ML estimates for known or invented materials (not calculations)

an ML model of the study of adsorption in HSE06 (starting from r2SCAN's structures) run on Co3Te2 (space group R32), (01-12) surface finished: C adsorption energy (HSE06) = 3.37 eV
ML-HSE06 run on rhombohedral GdOF, (01-12) slab, from the bulk band edges finished: E_vac − E_VBM = 7.47 eV
ML-r2SCAN+rVV10 run on bilayer AlOBr (remark: this method failed a lab check) finished: work of separation = 0.224 J m⁻²
ML-r2SCAN+rVV10 run on Ru(0001) on LiTaO3(11−20) (lithium niobate structure) (remark: this method failed a lab check) finished: work of separation = 1.77 J m⁻²
ML-r2SCAN run on IrInSi (space group No. 216) finished: plasma frequency = 7.55 eV
ML-r2SCAN+rVV10 run on amorphous Si16Se50Te34 (remark: a learned potential made the glass) finished: density ρ = 4.41 g/cc
ML-r2SCAN+rVV10 run on Si0.48Na0.39W0.13Ox glass (remark: a learned potential made the glass) finished: per-atom formation energy = -2.65 eV/atom
ML-r2SCAN+rVV10 with HSE06 band edges run on CeO2(111) on a t-HfO2(101) substrate finished: valence band offset of the film with respect to the substrate = 0.05 eV